Q: What does ML-DFT (r2SCAN) give for K7LiSb8S16 (space group C2/c)?
A: The G is 10.4 GPa.

Task: estimate the ML-r2SCAN+U result for the NiSO$_4$(111) surface (space group Cmcm).
Answer: surface energy γ 0.77 J/m2

Q: What does ML-r2SCAN and r2SCAN+rVV10 give for Rb2CaHg2Se4 (space group C2/m)?
A: The static dielectric constant κ is 14.0.

Q: What does ML-DFT (r2SCAN) give for YPdHg (space group P-62m)?
A: The resistivity ρ at 300 K is 50 micro-ohm cm.

Task: estimate the ML-DFT (r2SCAN) result for the Nb$_4$SnB$_2$P(21-30) surface (space group P-6m2).
Answer: surface energy γ 2.27 J/m2

Q: What does ML-DFT (r2SCAN) give for amorphous Ga48Al44Ta8 oxynitride with 40% N (remark: a learned potential made the glass)?
A: The formation energy is -1.97 eV atom⁻¹.

Task: estimate the ML-DFT (r2SCAN) result for the Li$_4$CdP$_2$(010) surface (space group Cc).
Answer: E$_{vac}$ − E$_{VBM}$ 3.90 eV

Task: estimate the ML-r2SCAN+U result for Y$_2$Mg$_2$O$_5$ (space group Ima2).
Answer: G 70 GPa

Q: What does ML-HSEsol give for Sc$_7$NbGa$_{12}$O$_{48}$ (space group P1)?
A: The estimated VBM–CBM gap is 4.58 eV.

Task: estimate the ML-DFT (r2SCAN) result for Sn$_3$Ni deposited on a-Al$_2$O$_3$, with 4.5 interfacial O atoms per nm² (remark: a learned potential made the glass).
Answer: unrelaxed W$_{sep}$ 2.01 J/m2

Task: estimate the ML-hybrid DFT (HSE06) result for Os16H12CoN6S2 (space group C2/c).
Answer: estimated VBM–CBM gap 0.00 eV

Task: estimate the ML-DFT (r2SCAN) result for the PtLaSn$_2$(100) surface (space group P2$_1$/m).
Answer: work function φ 3.40 eV

Task: estimate the ML-DFT (r2SCAN) result for Hf11Sc7Fe14NO43 (space group P-6m2).
Answer: incompressibility 182 GPa

Task: estimate the ML-DFT (r2SCAN) result for the (100) surface of CuTiZrSe4 (space group P21).
Answer: work function φ 4.83 eV

Q: What does ML-DFT (r2SCAN) give for Ca$_2$Pd$_2$Pt (space group C2/c)?
A: The ħω_p is 3.09 eV.

Q: What does ML-DFT (r2SCAN) give for BiAsO$_3$ (space group Cc) (remark: without LO-TO splitting)?
A: The highest phonon wavenumber at q = 0 (without LO–TO splitting) is 744 1/cm.

Task: estimate the ML-DFT (r2SCAN) result for Sn$_2$MnSbO$_6$ (space group P2$_1$/c).
Answer: estimated VBM–CBM gap 0.39 eV

Q: What does ML-r2SCAN with HSE06's shift give for zinc tungsten silicon oxide glass (Zn0.46W0.29Si0.25O1.83) (remark: a learned potential made the glass; this method failed a lab check)?
A: The estimated band gap energy by the Tauc method is 4.39 eV.

Q: What does ML-DFT (r2SCAN) give for AgZr deposited on a-HfO$_2$ (remark: a learned potential made the glass)?
A: The unrelaxed W$_{sep}$ is 2.13 J/m2.

Q: What does ML-r2SCAN with HSE06 band edges give for RuAl on AlN(10-10) (remark: this method failed a lab check)?
A: The Schottky barrier to the conduction band is 2.92 eV.

Q: What does ML-r2SCAN+rVV10 give for the AgOGeN(001) surface (space group P2$_1$/m) (from the bulk band edges)?
A: The E$_{vac}$ − E$_{VBM}$ is 5.34 eV.

Task: estimate the ML-r2SCAN+rVV10 result for CaCu$_2$HgTe$_2$S (space group Pmc2$_1$).
Answer: G 15.9 GPa

Task: estimate the ML-DFT (r2SCAN) result for SrMo on amorphous Al2O3 (remark: a learned potential made the glass; this method failed a lab check).
Answer: EWF 3.29 eV

Task: estimate the ML-PBEsol+U result for SrCu$_3$O$_4$ (space group Pm-3n).
Answer: static dielectric constant κ 14.5